Within ML-r2SCAN+rVV10, amorphous In40Ge29Ga24Sn7 oxide (remark: a learned potential made the glass) is found to have a per-atom formation energy of -1.82 eV atom⁻¹.
Within ML-r2SCAN meta-GGA, SiGa2SnS6 in C2/c is found to have a hole effective mass of 1.75 m_0.
Ca2ThSb2Te7 in R-3m was studied in ML-r2SCAN+rVV10, where its electron band mass equals 0.41 m_0.
Within ML-r2SCAN+rVV10, amorphous Ge22Te35Se43 (remark: a learned potential made the glass) is found to have a per-atom formation energy of -0.07 eV atom⁻¹.
amorphous 66HfO2–34SrO (mol%) was studied in ML-r2SCAN with HSE06's shift (remark: a learned potential made the glass; this method failed a lab check), where its estimated Tauc gap equals 5.49 eV.
The (11-22) surface of ScV in P-6m2 was studied in ML-DFT (PBEsol), where its specific surface energy equals 1.50 J m⁻².
LiHoZnWN4 in Pc was studied in ML-r2SCAN meta-GGA, where its εs equals 12.7.
Within ML-HSE06 hybrid DFT, Ag2GeCl6 in P42/m is found to have an estimated VBM–CBM gap of 3.05 eV.
Within ML-r2SCAN+U, Ba2CuB6O12(01-15) surface in R-3 (from the bulk band edges) is found to have a VBM depth below vacuum of 6.03 eV.
Within ML-r2SCAN+rVV10, F-43m InP(110) on P63/mmc PtSb(10-10) (remark: this method failed a lab check) is found to have a work of interfacial separation of 0.99 J m⁻².
Within ML-r2SCAN meta-GGA, dilute-limit Al incorporation in fcc tantalum is found to have a solution energy referenced to the solute's elemental chemical potential of -0.50 eV.
Within an ML model of a learned potential, amorphous Si44Ta38Sc18 oxide is found to have a mass density of 4.44 g/cc.
Within ML-r2SCAN meta-GGA, Mg2Zr7O16 in R-3 is found to have an εs of 21.7.
the Hg0.25Mg0.75S0.4375Se0.5625/GaAs interface grown on GaAs(110) was studied in ML-HSE06 + SOC (remark: this method failed a lab check), where its valence band offset of Hg0.25Mg0.75S0.4375Se0.5625 with respect to GaAs equals -1.34 eV.
Zn3TeS2 in Cc was studied in ML-r2SCAN meta-GGA (remark: without LO-TO splitting), where its top zone-centre optical mode equals 307 1/cm.
Within ML-r2SCAN meta-GGA, the neutral Se vacancy in BaSiTeSe2 in Pnma (Se-rich growth conditions) is found to have a defect formation energy of 2.01 eV.
Within an ML model of the study of a defect (r2SCAN, against HSE06's band edges, with one trapped carrier's self-interaction removed), H at an interstitial site in Al4GeO8 in C2/m (remark: further charges may be stable) is found to have a defect formation enthalpy at mid-gap EF under the growth conditions most favourable to the defect of 0.83 eV.
Sc8Fe9Ge3Se12S6 in F-43m was studied in ML-r2SCAN meta-GGA, where its ΔHf equals -1.10 eV atom⁻¹.
Within ML-r2SCAN meta-GGA, a-SiO2/(In,Mg)Ox/a-HfO2 (In:Mg = 50:50 in the interlayer) (remark: a learned potential made the glass; this method failed a lab check; the HfO2 is largely crystalline) is found to have a gate threshold voltage shift of -0.270 V.
Mo on V's site in CuMgVO4 in Cmcm was studied in ML-HSE06 hybrid DFT (remark: further charges may be stable), where its (+/0) defect level above the top of the valence band equals 1.66 eV.
Within ML-r2SCAN+D3, amorphous Ge28Si14S58 (remark: a learned potential made the glass) is found to have a ΔE_form of -0.38 eV atom⁻¹.
In0.25Ga0.75As0.1875Sb0.8125/Al0.875Ga0.125As0.0625Sb0.9375 on GaSb(001) was studied in ML-HSE06 + SOC (remark: this method failed a lab check), where its conduction band offset of Al0.875Ga0.125As0.0625Sb0.9375 with respect to In0.25Ga0.75As0.1875Sb0.8125 equals 0.75 eV.
the NbC(100)/monolayer TiS3 junction was studied in ML-r2SCAN+rVV10 with HSE06 band edges (remark: this method failed a lab check), where its φBn equals 0.11 eV.
Within ML-r2SCAN meta-GGA, PtAgTeO6 in C2/c is found to have a shear modulus μ of 42.5 GPa.
Within ML-r2SCAN meta-GGA, NiCoPdS4 in Imma is found to have an estimated VBM–CBM gap of 0.00 eV.
the 4H-SiC/a-Ti0.6La0.4O1.1N0.47 interface was studied in ML-r2SCAN with hybrid band edges (remark: a learned potential made the glass; this method failed a lab check), where its conduction band offset (Ti0.6La0.4O1.1N0.47 minus 4H-SiC) equals -0.46 eV.
The (001) surface of ErNbO4 in C2/c (from the bulk band edges) was studied in ML-HSE06 hybrid DFT (remark: 4f levels left out), where its VBM depth below vacuum equals 8.46 eV.
Within ML-r2SCAN meta-GGA, Al6Fe14NiPt6Rh in P-6m2 is found to have a shear modulus μ of 63 GPa.
NaTcF5 in C2/c was studied in ML-r2SCAN meta-GGA, where its hole effective mass equals 10.8 m_0.
Within ML-r2SCAN with HSE06 band edges, an As-on-In antisite in AgIn3As2Se2 in P-4m2 (remark: further charges may be stable) is found to have a (+/0) defect level above the top of the valence band of 0.40 eV.
Within ML-r2SCAN meta-GGA, MnCo2CuInSi in P4mm is found to have an unscreened plasma frequency of 4.45 eV.
hexagonal InGaO3(0001) grown on monoclinic Y2SiO5(10-1) was studied in ML-r2SCAN+rVV10 with HSE06 band edges, where its valence band offset of InGaO3 with respect to Y2SiO5 equals -0.32 eV.